Values estimated by a neural network for possibly hypothetical materials

[ML-HSE06 + spin-orbit coupling] In0.0625Al0.9375P/Si0.03125Ge0.96875 on Ge0.9Sn0.1(001) (remark: this method failed a lab check): hole barrier from In0.0625Al0.9375P into Si0.03125Ge0.96875 = -1.3 eV
[an ML model of a dielectric-dependent hybrid + spin-orbit coupling] β-(Al0.625Ga0.375)2O3/β-(In0.25Ga0.75)2O3 interface, (−201) orientation, at the in-plane lattice constant of β-Al0.5Ga1.5O3 (remark: this method failed a lab check): hole barrier from β-Al1.25Ga0.75O3 into β-In0.5Ga1.5O3 = -0.6 eV